Estimated by a model fitted to DFT

{"compound": "film of cubic La(100) on cubic ZrO2(110)", "method": "surrogate r2SCAN+rVV10", "remark": "this method failed a lab check: work of separation", "W_sep [J/m²]": 1.68}
{"compound": "film of Mg(10-10) on Ge(100)", "method": "surrogate r2SCAN+rVV10", "remark": "this method failed a lab check: work of separation", "W_sep [J/m²]": 1.45}